# Properties predicted by machine learning for possibly hypothetical materials (not simulated directly)

When the (100) surface of Tl4Ge3Te10Pb5 in P1 is calculated with ML-r2SCAN+rVV10, the surface energy is 0.29 J/m².
When the (10-110) surface of ScHf3Fe4 in R-3m is calculated with ML-DFT (r2SCAN), the surface energy is 2.40 J/m².
When the (110) surface of MnGa2Pt3 in P4/mmm is calculated with ML-DFT (r2SCAN), the surface energy is 1.14 J/m².
We ran ML-DFT (r2SCAN) on LaAg$_{5}$S$_{4}$(01-1) surface in P1 and found that its surface energy is 0.41 J/m².